Estimates, from a fitted model

Columns: ML-estimated rigidity modulus [GPa]; ML-estimated fusion temperature [K]
W0.75Ni0.25 [Fm-3m] = 128 2398
iridium diboride (IrB2) = 116 1765
BGaMo = 131 1813
MnTiAg2 = 41.9 1355
Zr6SiC4N = 143 3004
Li3CdN = 47.9 978
ScPb2C2 = 28.7 1324